Estimates, from a fitted model

Columns: ML-estimated volume per atom [Å³]; ML-estimated formation enthalpy [eV/atom]; ML-estimated thermal conductivity [W/m·K]
Li3CaAl3CdSi4, 18.76 -0.28 3.60
Li3CO3F, 9.79 -2.3 2.45
Eu2ZnO4, 13.99 -2.9 4.43
CuSe2I6, 36.2 -0.05 0.76
La4SeN2O4, 17.70 -2.8 2.43
HZr2As3O12, 14.18 -2.2 4.14
monoclinic NaSrBe2B2O6F (Cc, #9), 10.50 -3.0 2.07
SrEu2CuO5, 13.46 -2.8 3.74
orthorhombic Rb2Cd0.97Mg0.03Ge3Se8 (P2_12_12_1, #19), 29.8 -0.70 0.59
TlZnAs5O12, 14.76 -1.4 1.64
AgNa3As2Se2, 24.7 -0.68 0.71
TiH4B2O4N2, 8.97 -1.7 2.82
YbSi2, 18.34 -0.55 20.5
MgTe8H16C12O2, 15.70 -0.06 2.34
LuPZnO, 16.02 -2.0 3.89
Er5Mn4Si14 (P21/c), 15.99 -0.56 4.67
CsSmHgTe3 (Cmcm), 37.3 -1.1 0.51
Na2KB2Sb3, 27.5 -0.14 2.47
KTmBAs2HO9, 12.69 -2.3 1.88
HoFe6Ge6, 13.98 -0.28 4.52
ErAl7Ag3, 17.46 -0.24 30.5
CoSi6O2P4Ag4, 17.08 -0.48 2.15
K4CoTeO6, 16.20 -1.7 1.57
Ce2As5Pb, 23.9 -0.9 1.50